an ML model of a dielectric-dependent hybrid + spin-orbit coupling gives the lanthanum gallate/barium zirconate interface on SrGeO₃(001) (remark: this method failed a lab check) an electron barrier from the first layer into the second of -0.9 eV.
an ML model of a dielectric-dependent hybrid + spin-orbit coupling gives the strontium germanate/strontium zirconate interface on PbZr₀.₂₅Ti₀.₇₅O₃(001) (remark: this method failed a lab check) an electron barrier from the first layer into the second of 3.2 eV.
an ML model of a dielectric-dependent hybrid + spin-orbit coupling predicts that the SrZrₓHf₁₋ₓO₃ (x = 0.5)/strontium hafnate interface on SrHfO₃(001) (remark: this method failed a lab check) has an electron barrier from the first layer into the second of 0.3 eV.
an ML model of a dielectric-dependent hybrid + spin-orbit coupling gives the LaₓBi₁₋ₓLuO₃ (x = 0.5)/lead metastannate interface on KNbO₃(001) (remark: this method failed a lab check) an electron barrier from the first layer into the second of -1.3 eV.
an ML model of a dielectric-dependent hybrid + spin-orbit coupling predicts that the β-Al₀.₂₅In₀.₅Ga₁.₂₅O₃/β-(AlₓGa₁₋ₓ)₂O₃ (x = 0.375) interface on β-Al₀.₂₅In₀.₂₅Ga₁.₅O₃(010) (remark: this method failed a lab check) has an electron barrier from the first layer into the second of 1.0 eV.
an ML model of a dielectric-dependent hybrid + spin-orbit coupling gives the SrₓCa₁₋ₓTiO₃ (x = 0.5)/SrTiₓGe₁₋ₓO₃ (x = 0.75) interface on CaZrO₃(001) (remark: this method failed a lab check) an electron barrier from the first layer into the second of 0.0 eV.
an ML model of a dielectric-dependent hybrid + spin-orbit coupling predicts that the BiLuO₃/lead metastannate interface on CaZr₀.₅Sn₀.₅O₃(001) (remark: this method failed a lab check) has an electron barrier from the first layer into the second of -1.0 eV.
an ML model of a dielectric-dependent hybrid + spin-orbit coupling predicts that the β-Ga₂O₃/β-Al₀.₂₅In₀.₅Ga₁.₂₅O₃ interface on β-Al₀.₇₅Ga₁.₂₅O₃(010) (remark: this method failed a lab check) has an electron barrier from the first layer into the second of -0.4 eV.
an ML model of a dielectric-dependent hybrid + spin-orbit coupling predicts that the PbZrₓGe₁₋ₓO₃ (x = 0.25)/BaₓPb₁₋ₓSnO₃ (x = 0.5) interface on NdScO₃(001) (remark: this method failed a lab check) has an electron barrier from the first layer into the second of -0.5 eV.
an ML model of a dielectric-dependent hybrid + spin-orbit coupling gives KTaO3/LaScO3 on SrTiO3(001) (remark: this method failed a lab check) an electron barrier from the first layer into the second of 2.7 eV.
an ML model of a dielectric-dependent hybrid + spin-orbit coupling predicts that the β-(AlₓGa₁₋ₓ)₂O₃ (x = 0.25)/β-(AlₓGa₁₋ₓ)₂O₃ (x = 0.625) interface on β-Ga₂O₃(2̄01) (remark: this method failed a lab check) has an electron barrier from the first layer into the second of 0.7 eV.
an ML model of a dielectric-dependent hybrid + spin-orbit coupling gives the calcium zirconate/CaₓPb₁₋ₓSnO₃ (x = 0.5) interface on BaTiO₃(001) (remark: this method failed a lab check) an electron barrier from the first layer into the second of -1.6 eV.